Every entry in this file is a machine-learned estimate of what the listed functional would return, not a calculated or measured result. Some random noise has been added.

For the N interstitial at the interface of Si(111) with an overlayer of LaB6 (remark: an idealized interface), we find the ML-r2SCAN interfacial segregation energy to be -1.8 eV.
As for the Sb(0001)/Sr-ended SrMoO3(001) (cubic perovskite structure) boundary decorated with H at 0.43 monolayer coverage (remark: this method has passed no lab check, and failed one on pairs that react), the relaxed adhesion energy (work per area to split the interface, minimized over which surface keeps the impurity) with ML-r2SCAN+rVV10 comes out at about 0.7 J/m2.
As for the Li interstitial added to a dopant-vacancy complex of composition Sb3V in Si (remark: all defects neutral), the interstitial trapping energy with ML-HSE06 comes out at 1.26 eV.
For Te occupying one N site and a single N interstitial in adjacent positions in the Si3N4 (P63/m) lattice, the pairing energy (isolated neutral defects minus neutral pair, positive if bound) at the ML-HSE06 level of theory is 3.41 eV.
Applied to the Ag-on-Si substitution directly beside an interstitial vanadium atom in SiGe, ordered as zinc blende (the real alloy is random) (remark: all defects neutral), ML-HSE06 gives the defect-pair binding energy as about 2.0 eV.
